## Ta$_{2}$W$_{3}$O$_{12}$ in Pmmn
ML-r2SCAN+U and HSE06 results
static ε$_{r}$: 20.1

## BaMgSnS$_{4}$ in C2/m
ML-r2SCAN+rVV10 and HSE06 results
static ε$_{r}$: 11.1

## KNa$_{2}$Mg$_{9}$Bi$_{4}$O$_{19}$ in P-1
ML-r2SCAN0 results
static ε$_{r}$: 13.5

## FeSF in P4/nmm
ML-r²SCAN results
static ε$_{r}$: 20.2

## C$_{8}$H$_{14}$CdCl$_{2}$N$_{6}$O$_{2}$ in P-1
ML-r2SCAN and r2SCAN+rVV10 results
static ε$_{r}$: 4.52

## GaOF in P4/nmm
ML-r²SCAN results
static ε$_{r}$: 9.9

## barium titanium borate in R-3c
ML-r2SCAN and r2SCAN+rVV10 results
static ε$_{r}$: 17.1

## KS3 in P21/c
ML-r2SCAN and HSE06 results
static ε$_{r}$: 6.6

## Ca$_{2}$AsO$_{3}$ in Pna2$_{1}$
ML-r2SCAN+U, with HSE06's ε∞ results
static ε$_{r}$: 10.5

## DyY3Mn8O16 in I41/a
ML-PBEsol+U results
static ε$_{r}$: 20.1

## Ba$_{5}$Ti$_{2}$Re$_{2}$O$_{13}$ in Cmcm
ML-r²SCAN results
static ε$_{r}$: 28.6

## CaAuGaO$_{4}$ in C2/c
ML-PBE0 results
static ε$_{r}$: 9.5

## ErInTe$_{2}$ in P6$_{3}$
ML-HSEsol results
static ε$_{r}$: 25.4

## Mg5V2Mo2O15 in P21/m
ML-r2SCAN+U results
static ε$_{r}$: 13.3

## GeWO$_{4}$ in Ama2
ML-r2SCANh results
static ε$_{r}$: 25.7

## Sr13P6Ru2O33 in R-3c
ML-PBEsol+U results
static ε$_{r}$: 13.7

## ordered CaCd$_{0.5}$Hg$_{0.5}$Se$_{2}$ in Cm
ML-r2SCAN+rVV10 results
static ε$_{r}$: 10.8

## ZnHfNb2O8 in P2
ML-HSE results
static ε$_{r}$: 28.3

## rubidium hydroxide in P2$_{1}$/c
ML-r²SCAN results
static ε$_{r}$: 8.2

## chromium(III) tantalate in P-1
ML-HSEsol results
static ε$_{r}$: 19.7

## Ho$_{2}$CuPtO$_{6}$ in Pmc2$_{1}$
ML-HSE results
static ε$_{r}$: 13.3

## BeCdSn2P4 in I-4
ML-r2SCANh results
static ε$_{r}$: 12.0

## KInO$_{2}$ in R-3m
ML-r²SCAN results
static ε$_{r}$: 9.9

## melilite-type Ba$_{2}$CoGe$_{2}$O$_{7}$
ML-r2SCAN+U and HSE06 results
static ε$_{r}$: 8.7